Predictions of a model fitted to DFT for materials that may not exist

Calculations on ZrNi on top of Al2O3 with ML-r2SCAN (remark: a learned potential made the glass) yield an unrelaxed work of adhesion of 2.97 J/m².
Calculations on a (101)-oriented K2LaPuS4 surface (space group P2/m) with ML-r2SCAN+rVV10 yield a γ_surf of 0.61 J/m².